Within ML-r²SCAN+rVV10 with HSE06 band edges, a NbN(100) contact to 1L MoTe$_{2}$ (remark: this method failed a lab check) is found to have an n-type barrier height of 0.32 eV.